Compound	Symmetry	Case	Functional	Remark	Transition level above valence band (+1/0) [eV]
tetragonal LiZn<sub>2</sub>BiSe<sub>4</sub>	#121	point defect Al<sub>Zn</sub>	ML-r2SCAN with HSE06 band edges	further charges may be stable	1.70
orthorhombic calcium gallate (CaGa<sub>2</sub>O<sub>4</sub>)	#33	point defect Ga<sub>i</sub>	ML-DD-RSH-CAM	further charges may be stable	6.67
triclinic AuWO<sub>4</sub>Br	#2	point defect Se<sub>Br</sub>	ML-r2SCAN with HSE06 band edges	further charges may be stable	0.93
monoclinic Ba<sub>2</sub>TiS<sub>4</sub>	#11	point defect Nb<sub>Ti</sub>	ML-r2SCAN+rVV10 with HSE06 band edges	further charges may be stable	2.53
monoclinic Sr(TeCN)<sub>2</sub>	#15	point defect Te<sub>N</sub>	ML-r2SCAN with HSE06 band edges	further charges may be stable	1.39
NdMoO4Br	P-1	F on O's site	ML-r2SCAN with HSE06 band edges	further charges may be stable; 4f levels left out	1.92
monoclinic C<sub>13</sub>H<sub>14</sub>ClN<sub>3</sub>O<sub>2</sub>	#4	point defect V<sub>O</sub>	ML-DD-RSH-CAM	further charges may be stable	1.22
triclinic C<sub>8</sub>H<sub>6</sub>BrN	#2	point defect O<sub>N</sub>	ML-r2SCAN+rVV10 with HSE06 band edges	further charges may be stable	1.35
monoclinic MgTi<sub>2</sub>O<sub>2</sub>(PO<sub>4</sub>)<sub>2</sub>	#14	point defect Br<sub>O</sub>	ML-HSE06 hybrid DFT	further charges may be stable	3.70
monoclinic LaCuTeS	#14	point defect H<sub>i</sub>	ML-r2SCAN with HSE06 band edges	further charges may be stable	0.46
Bi2MgO6	P42/mnm	Cl on O's site	ML-r2SCAN with HSE06 band edges	further charges may be stable	1.12
cubic magnesium sulfide (MgS)	#216	point defect Sc<sub>Mg</sub>	ML-HSE06 hybrid DFT	further charges may be stable	3.80